Estimates from a network trained on simulations for real and hypothetical materials

When orthorhombic Cr6Se2S7 (Pca21) is calculated with ML-DFT-HSE06, the predicted band gap is 0.98 eV.
When Bi2Te2S(0001) on BAs(111)B, fit 2 is calculated with ML-r2SCAN+rVV10 (remark: this method failed a lab check), the work of separation is 0.36 J/m².
When amorphous As74Ti26 oxynitride with 19% N is calculated with ML-DFT-r2SCAN (remark: a learned potential made the glass), the formation energy is -1.83 eV/atom.
When orthorhombic Mg2CuBP4 (P212121) is calculated with ML-DFT-r2SCAN, the electronic permittivity is 10.6.